Calculated results with some random noise added

At the approximate HSE06 level, a Ga_Al substitution next to a hydrogen atom at an interstitial site in theta-Al2O3 shows a binding energy at E_F = the conduction band's bottom of -0.11 eV. According to approximate HSE06, Ti in place of one Hf atom next to Y on the Hf site in polar orthorhombic HfO2 has a transition level above valence band (-2/-3) of 5.36 eV. At the approximate HSE06 level, a C_N substitution paired with a Ca atom occupying an Al site in wurtzite AlN (P63mc) shows a pair binding energy (C_N(0) + Ca_Al(0) → C_N–Ca_Al(0)) of 1.34 eV. At the approximate HSE06 level, Ti on Si's site next to a vacancy of C in 4H-SiC shows a transition level for 0/-1 relative to the VBM of 2.02 eV.